Neural-network predictions for materials that may not exist

Compound & Symmetry & Functional & Vibrational free energy F$_{vib}$ at T = 600 K [meV per atom] \\
\hline
Bi3ScO6 & P-1 & ML-r²SCAN & -105 \\
CdSiP$_2$ & No. 33 & ML-r²SCAN & -100 \\
Sn$_8$Rh$_4$B & No. 227 & ML-r²SCAN & -180 \\
K$_2$AuPuO$_6$ & No. 139 & ML-r²SCAN & -104 \\
YSn & No. 63 & ML-r²SCAN & -199 \\
LuScO$_3$ & No. 14 & ML-r²SCAN+U & -54 \\
Cr$_2$S$_3$ & No. 148 & ML-r²SCAN & -85 \\
Rb$_2$GaF$_5$ & No. 62 & ML-r²SCAN+U & -133 \\
CoGeO3 & R-3 & ML-r²SCAN+rVV10 & -21 \\
Sb3AlSi2 & P4/mmm & ML-r²SCAN & -154 \\
Rb$_2$TiW$_3$O$_{12}$ & No. 166 & ML-r²SCAN & -67 \\
PSe$_2$ & No. 130 & ML-r²SCAN+U & -170 \\
MoNiGe$_2$ & No. 129 & ML-r²SCAN & -126 \\
KRhF$_5$ & No. 74 & ML-r²SCAN & -109 \\
BaZn$_2$As$_2$ & No. 164 & ML-r²SCAN+rVV10 & -194 \\
CaGd2Te4 & I-42d & ML-r²SCAN+rVV10 & -231 \\